Q: What does ML-r²SCAN give for a (001)-oriented surface of tetragonal Fe2NiIr2W2 [I-4m2]?
A: The WF is 4.69 eV.

Q: What does ML-r²SCAN give for a (112)-oriented surface of orthorhombic Pt3Ge2 [Cmcm]?
A: The WF is 4.98 eV.